Estimates, from a fitted model

Table. ML-estimated modulus of compression [gigapascals].
Al2Dy2S7SeSr2 | 53
Ru3C [Pnma] | 310
Bi2FeO4 | 55
Bi0.02Pb0.98SeO3 [P21/m] | 42
CsSiNO | 52
Sr5Ir2O9 [P321] | 130
CrNi | 190
Be0.05Zn0.95S | 79